Please note that all values here are machine-learned estimates of the indicated method's results, not actual calculations or measurements. Some random noise has been added.

The ML-predicted DFT-r2SCAN result for the energy of segregation (dopant at the optimal interface site minus dopant in the semiconductor) of P at a site normally held by Si in the interfacial region of NbPt₂/SiGe(110) (remark: an idealized interface) is about -1.14 eV.
What does ML-predicted DFT-r2SCAN give for the best-site segregation energy (interface minus semiconductor interior) of F at an interstitial site at the PdSi/Ge(001) interface (remark: an idealized interface)? -0.95 eV.
The short answer is that the ML-predicted DFT-r2SCAN dopant segregation energy (positive if the dopant prefers the semiconductor interior to every interface site) for an interstitial Al atom at the interface of SiGe(001) with an overlayer of Sr₅Ge₃ (remark: an idealized interface) is -2.5 eV.
For Sc₂Sb (relaxed from COD 8100587) on SiGe(001) with the S_i defect at the interface (remark: an idealized interface), ML-predicted DFT-r2SCAN gives the interfacial dopant segregation energy as -5.00 eV.
For an extra Na atom between lattice sites at the plane of contact between Yb₃Si₅ (AlB2 type with ordered vacancies) and SiGe(001) (remark: an idealized interface), we find the ML-predicted DFT-r2SCAN minimum segregation energy (interface minus semiconductor interior, at the most favourable site) to be -0.20 eV.
The ML-predicted DFT-r2SCAN result for the solute segregation energy (energy with the dopant at its preferred interface site less that with it in the semiconductor) of the Ir₂Si/Si(110) heterointerface hosting substitutional Al (remark: an idealized interface) is -1.4 eV.
With exchange and correlation described by ML-predicted DFT-r2SCAN, the interface segregation energy (referenced to the dopant inside the semiconductor, negative if the best interface site attracts it) for the Sc_i defect at the Na/Ge(110) interface (remark: an idealized interface) is about -2.53 eV.
Method: ML-predicted DFT-r2SCAN; property: minimum segregation energy (interface minus semiconductor interior, at the most favourable site); structure: a single O interstitial at the buried interface of ScNi₂-covered Ge(110) (remark: an idealized interface); value: -1.8 eV.
With exchange and correlation described by ML-predicted DFT-r2SCAN, the solute segregation energy (energy with the dopant at its preferred interface site less that with it in the semiconductor) for substitutional Ge sitting between the a-In₀.₈Nb₀.₂O₁.₇ film and the Si(001) surface (remark: an idealized interface; a learned potential made the glass) is -0.1 eV.
At the ML-predicted DFT-r2SCAN level, the segregation energy (negative when the best interface site is more stable than a site inside the semiconductor) for one Sc atom in an interstitial position at the plane of contact between PdBi₂ and SiGe(110) (remark: an idealized interface) is -2.7 eV.
The predicted segregation energy (negative when the best interface site is more stable than a site inside the semiconductor) for a substitutional Ga atom at the plane of contact between Cu (fcc) and Si(110) (remark: an idealized interface), using ML-predicted DFT-r2SCAN, is -0.8 eV.
Using ML-predicted DFT-r2SCAN, we find that the segregation energy (dopant energy at the best interface site minus that inside the semiconductor) for Te occupying one Si site where Ti (hcp) meets SiGe(001) (remark: an idealized interface) is -2.43 eV.
